Pt3Si on SiGe(001) by ML-r²SCAN -> interface energy -0.23 J/m²
Nb5Si3 in contact with GaSb (100) by ML-r²SCAN -> interface energy 1.23 J/m²
Lu3Si5 in contact with GaN (10-10) by ML-r²SCAN -> interface energy 0.08 J/m²
Zr2Si in contact with α-Ga2O3 (11-20) by ML-r²SCAN -> interface energy -4.18 J/m²